Estimates from a network trained on simulations for materials that may not exist.

crystal & space group & method & remark & result \\
\hline
La₂PdAs₂(101̄2) surface & P6₃/mmc, no. 194 & ML-r²SCAN+rVV10 & - & surface energy γ 1.18 J/m2 \\
P21/m Pt6Si5(001) on F-43m AlSb(110) & - & ML-r²SCAN+rVV10 & this method failed a lab check & ideal work of separation 1.76 J/m2 \\